Estimates, from a fitted model

For each compound: ML-estimated unit-cell parameter a [nm]; ML-estimated melting point [kelvins]
EuRu2Al2 [I4/mmm] = 0.4854 1671
AgNbI6 [P42/mcm] = 0.743 657
Ru0.9Rh0.1 [P63/mmc, No. 194] = 0.3959 2402
CrLiCs2Cl6 [Fm-3m, No. 225] = 0.907 897
Co4FeO5 [P63mc] = 0.3729 1788
Mn3OP [Pm-3m, No. 221] = 0.4164 1423
AgZnYAs2 [P-3m1, No. 164] = 0.4194 1413
W2Sc [Fd-3m, No. 227] = 0.738 2714
ReSn2 [I4/mcm, No. 140] = 0.709 1427
LaPPd [P63/mmc, No. 194] = 0.4210 1709
Co2.81Pt0.19In [P-43m, No. 215] = 0.5637 1336
TaMgNi [P63/mmc] = 0.658 1439
Be2CsNa2F7 [P-421m, No. 113] = 0.824 819
SrTe2 [I4/mcm] = 0.709 1391
InRh4Fe3 [R-3m, No. 166] = 0.4055 1606
Gd10S19 [P42/n, No. 86] = 0.5730 1840
stannite-type Cu2CoGeSe4 = 0.5596 994
ScGe2Ru2 [I4/mmm, No. 139] = 0.4693 1851
AlRb [I41/acd, No. 142] = 0.786 711
SnTaVPd [Pm-3n, No. 223] = 0.5673 1612
AgGe2Pb2 [P42/mnm, No. 136] = 0.737 570
SnSrTl [F-43m, No. 216] = 0.5253 1042
Er0.1Y0.9AsO4 [I41/amd, No. 141] = 0.723 1918
Si4Ni3 [Ia-3d, No. 230] = 0.5074 1358